Machine-learning estimates, not calculations

Si in Fd-3m, Ni hopping via vacancies, diamond-cubic, on Si's site, paired with a vacancy of Si, charge 0
functional: surrogate HSE06
long-range migration barrier: 1.31 eV

SiC in F-43m, Cl_Si–V_Si pair carrying total charge -1, 3C
functional: ML-predicted HSE06
migration enthalpy: 4.94 eV

MgO in Fm-3m, Lu migration by the interstitial mechanism, rock-salt, charge +1
functional: ML-predicted HSE06
activation energy for migration: 1.59 eV

TiO2, interstitial Zn [+3], anatase
functional: surrogate r2SCAN
diffusion barrier: 0.96 eV

α-Al2O3, vacancy-assisted Ta on Al sites (with V_Al), q = -1
functional: ML-estimated r2SCAN
long-range migration barrier: 2.84 eV

BN in P63/mmc, diffusing La interstitials, q = +3, hexagonal
functional: surrogate r2SCAN
migration enthalpy: 0.82 eV

rhombohedral YOF, vacancy-assisted Mn on Y sites (with V_Y) with charge -3
functional: surrogate HSE06
migration barrier: 2.92 eV

hexagonal La2O3, diffusing Sr interstitials carrying total charge +2
functional: estimated HSE06
migration barrier: 1.38 eV

zinc-blende ZnTe, Ta on Zn moving with a neighbouring V_Zn with charge +1
functional: ML-predicted r2SCAN
migration barrier: 1.59 eV

Y2O3 in Ia-3, interstitial Pd diffusion, bixbyite, charge +4
functional: estimated r2SCAN
long-range migration barrier: 1.84 eV

TaC in Fm-3m, Zn_Ta bound to a nearest-neighbour Ta vacancy, rock-salt
functional: surrogate r2SCAN
migration barrier: 4.35 eV

ZnO in P63mc, P atom at an interstitial site [-1], wurtzite
functional: estimated r2SCAN
long-range migration barrier: 1.22 eV